Estimates for ideal, clean interfaces

surrogate r2SCAN+rVV10 predicts that P63/mmc Pt2B(0001) on Fm-3m K2S(111) (remark: this method failed a lab check: work of separation) has an ideal work of separation (W_sep) of 0.52 J/m2.

surrogate r2SCAN+rVV10 gives the Y (0001)/YVO₄ (100) (zircon type) interface (remark: this method failed a lab check: a work of adhesion's change between two substrates) a separation work of 2.29 J/m2.

surrogate r2SCAN+rVV10 gives P6₃/mmc Nb₂GaC (0001)/R3̄m KLaTe₂ (0001) (remark: this method failed a lab check: work of separation) an ideal work of separation (W_sep) of 0.35 J/m2.

surrogate r2SCAN+rVV10 gives F4̄3m CdS (100)/Pnma Sr₂Sn (001) an ideal work of separation (W_sep) of 1.25 J/m2.

surrogate r2SCAN+rVV10 gives Fm3̄m PtIn₂ (111)/P6/mmm NbAu₂ (112̄0) an ideal work of separation (W_sep) of 2.38 J/m2.

surrogate r2SCAN+rVV10 gives P63/mmc Tc(10-11) on P63/mmc AgCoO2(0001) (remark: this method failed a lab check: work of separation) an ideal work of separation (W_sep) of 3.04 J/m2.

surrogate r2SCAN+rVV10 gives P21/m TaSe3(10-1) on Pm-3n Mo3Ga(111) an ideal work of separation (W_sep) of 2.18 J/m2.

surrogate r2SCAN+rVV10 gives Pm-3n Mo3Si(100) on P-3m1 SrZn2P2(0001) (remark: this method failed a lab check: work of separation) an ideal work of separation (W_sep) of 2.66 J/m2.

surrogate r2SCAN+rVV10 predicts that Pnma SrCaGe(100) on F-43m InAs(110) has an ideal work of separation (W_sep) of 0.87 J/m2.

surrogate r2SCAN+rVV10 gives Im-3m Ir3Ge7(110) on Fm-3m Cu(111) an ideal work of separation (W_sep) of 2.55 J/m2.

surrogate r2SCAN+rVV10 gives P6₃/mmc Mg (101̄1)/Pm3̄m Fe₄N (100) an ideal work of separation (W_sep) of 2.41 J/m2.

surrogate r2SCAN+rVV10 gives Pm-3m TiIr3(100) on Pnma Sb2Se3(100) (remark: this method failed a lab check: work of separation) an ideal work of separation (W_sep) of 2.66 J/m2.

surrogate r2SCAN+rVV10 predicts that Fm3̄m Ag (110)/Pnma Co₂Si (001) has an ideal work of separation (W_sep) of 2.33 J/m2.

surrogate r2SCAN+rVV10 predicts that Cu(111) on MoC(10−11) (tungsten carbide structure) (remark: this method has passed no lab check, and failed one on pairs that react) has a separation work of 3.14 J/m2.

surrogate r2SCAN+rVV10 predicts that Pm3̄m ZrIr₃ (100)/P3̄m1 AgScSe₂ (101̄2) (remark: this method failed a lab check: work of separation) has an ideal work of separation (W_sep) of 2.24 J/m2.

surrogate r2SCAN+rVV10 gives Pm3̄m CuAu₃ (111)/Pm3̄m ScAl₃ (110) an ideal work of separation (W_sep) of 3.03 J/m2.

surrogate r2SCAN+rVV10 gives Fm-3m Co(111) on Pm-3m TiRu(111) an ideal work of separation (W_sep) of 4.13 J/m2.

surrogate r2SCAN+rVV10 gives Pm3̄m CuAu₃ (100)/R3̄ Pd₂₀Te₇ (112̄0) an ideal work of separation (W_sep) of 2.47 J/m2.

surrogate r2SCAN+rVV10 predicts that Immm Ti₃B₄ (001)/Fd3̄m Mg₂GeO₄ (111) (remark: this method failed a lab check: work of separation) has an ideal work of separation (W_sep) of 3.42 J/m2.

surrogate r2SCAN+rVV10 gives P3̄m1 CaMg₂As₂ (0001)/I4/mmm Sr₄As₂O (101) an ideal work of separation (W_sep) of 0.79 J/m2.

surrogate r2SCAN+rVV10 predicts that Im3̄m W (111)/I4/mmm TaNi₂ (110) has an ideal work of separation (W_sep) of 5.4 J/m2.

surrogate r2SCAN+rVV10 predicts that P63mc AlN(11-20) on R-3m B(11-20) has an ideal work of separation (W_sep) of 2.48 J/m2.

surrogate r2SCAN+rVV10 predicts that Fm3̄m LaH₂ (111)/Fm3̄m Pb (111) has an ideal work of separation (W_sep) of 1.1 J/m2.

surrogate r2SCAN+rVV10 gives R3̄m BaSiF₆ (112̄0)/P3̄m1 CaMg₂Bi₂ (0001) an ideal work of separation (W_sep) of 0.51 J/m2.

surrogate r2SCAN+rVV10 gives P4/nmm CuMnAs (001)/Cmc2₁ SrBi₂Ta₂O₉ (100) (remark: this method failed a lab check: work of separation) an ideal work of separation (W_sep) of 1.66 J/m2.

surrogate r2SCAN+rVV10 predicts that Pnma Pt3Ge2(100) on Fm-3m LiI(110) (remark: this method failed a lab check: work of separation) has an ideal work of separation (W_sep) of 0.92 J/m2.

surrogate r2SCAN+rVV10 predicts that Pm3̄m RuAl (110)/Pnma GeS (100) (remark: this method failed a lab check: work of separation) has an ideal work of separation (W_sep) of 1.68 J/m2.

surrogate r2SCAN+rVV10 predicts that P4₂/mnm Ti₂N (110)/Pm3̄m YPd₃ (100) has an ideal work of separation (W_sep) of 4.74 J/m2.

surrogate r2SCAN+rVV10 predicts that Ba(110) on LaScO3(100) (orthorhombic perovskite structure) (remark: this method failed a lab check: a work of adhesion's change between two substrates) has a separation work of 0.84 J/m2.

surrogate r2SCAN+rVV10 gives Cmcm HfSi₂ (010)/Pm3̄m PdCu₃ (111) an ideal work of separation (W_sep) of 3.42 J/m2.

surrogate r2SCAN+rVV10 predicts that Cmcm TiSi₂ (010)/P6₃/m Nb₃Te₄ (101̄0) has an ideal work of separation (W_sep) of 2 J/m2.

surrogate r2SCAN+rVV10 gives P6̄2m CaAgP (101̄0)/Fm3̄m NaBr (100) an ideal work of separation (W_sep) of 0.55 J/m2.